{"formula": "cesium tellurium bromide", "sg": "P4/mnc", "xc": "ML-r²SCAN with spin–orbit coupling", "valence-band spin-splitting strength α_v [eV Å]": 0.0000}
{"formula": "Cu2MgSc4", "sg": "R-3m", "xc": "ML-r²SCAN", "spectral position of the reflectivity minimum [nm]": 492}